Estimates for ideal, clean interfaces

Formula	Theory	Remark	Work of separation [J/m²]
CuAu(110)/TiSi$_2$(010) [Fddd] stack	ML-predicted r2SCAN+rVV10	-	2.81
P63/mmc Zr(0001) on P-3m1 Nd2O3(0001)	ML-predicted r2SCAN+rVV10	this method failed a lab check: work of separation	1.87